Machine-learning estimates, not calculations

quartz (SiO2) (P3221), interstitial Fe beside the O vacancy | ML-predicted HSE06 (remark: shallow levels aren't counted) | ε(+1/0) referenced to the valence band edge 4.53 eV
InP, C_In with a neighbouring V_In carrying total charge -2, zinc-blende | ML-r2SCAN | migration barrier 3.1 eV
zinc-blende GaP (F-43m), vacancy of P next to interstitial vanadium (V, which isn't a vacancy) | ML-predicted HSE06 (remark: shallow levels aren't counted) | transition level below conduction band (+2/+1) 1.81 eV
Hf0.5Zr0.5O2 in hafnia's polar orthorhombic form, with Hf and Zr in alternate (001) planes, Ba replacing a Zr atom paired with W on the Zr site | ML-predicted HSE06 (remark: shallow levels aren't counted) | thermodynamic charge transition level (+2/0) from the valence band 1.18 eV
wurtzite ZnO, nearest-neighbor pair of an yttrium atom occupying a zinc site and a tin atom occupying a zinc site | ML-HSE06 (remark: shallow levels aren't counted) | ε(+2/+1) − E_V 2.08 eV
GaN (P63mc), O interstitial with charge -2, wurtzite | ML-r2SCAN | long-range migration barrier 1.62 eV
cubic BAs, complex of the Ti_B substitutional defect and the As monovacancy at nearest-neighbour separation | estimated HSE06 | stabilization energy of the pair in Ti_B(+1) + v_As(0) → Ti_B–v_As(+1) 1.9 eV
α-Al2O3, Be_Al substitution next to Zn replacing an Al atom | estimated HSE06 (remark: shallow levels aren't counted) | location of ε(+2/+1) above the valence band edge 0.19 eV
Si2N2O (Cmc21), complex of F at a N site and a Zn_Si substitution | surrogate HSE06 | binding energy (positive if they attract) (F_N(+2) + Zn_Si(-1) → F_N–Zn_Si(+1)) 2.87 eV
Ge, 0 state of the Cu_Ge–V_Ge complex, diamond-cubic | ML-estimated r2SCAN | hopping barrier for long-range diffusion 0.74 eV
zinc-blende CdTe, Li at an interstitial site and an empty Cd lattice site on neighbouring sites | estimated HSE06 | binding energy of the complex formed via v_Cd(-2) + Li_i(+1) → v_Cd–Li_i(-1) 0.9 eV
wurtzite AlN (P63mc), single Ti atom replacing Al as a nearest neighbour of substitutional Mn on the Al site | estimated HSE06 | association energy for Mn_Al(-1) + Ti_Al(0) → Mn_Al–Ti_Al(-1) 0.3 eV
bixbyite In2O3, Na substituting for In next to a Ti atom occupying an In site | estimated HSE06 | energy lowering upon pairing, Na_In(-1) + Ti_In(+1) → Na_In–Ti_In(0) 0.78 eV
hexagonal La2O3, interstitial Ta in the +3 charge state | ML-estimated r2SCAN | diffusion barrier 1.92 eV
zinc-blende GaSb (F-43m), one B atom in place of a host Ga atom and Be substituting for Ga on neighbouring sites | surrogate HSE06 | binding energy for E_F pinned at the conduction band's bottom -0.08 eV
rutile GeO2, complex of titanium on the germanium site and zinc in place of one germanium atom | ML-predicted HSE06 | binding energy associated with Ti_Ge(0) + Zn_Ge(-1) → Ti_Ge–Zn_Ge(-1) 0.26 eV